Surrogate-model predictions

1. Cmcm CrB(111) on P63/mmc Co(10-10): surrogate r²SCAN+rVV10 work of interfacial separation 4.35 J/m2
2. indium(101)–strontium fluoride (111) (fluorite structure) interface: surrogate r²SCAN+rVV10 (remark: this method failed a lab check: a work of adhesion's change between two substrates) work of separation (WoS) 0.27 J/m2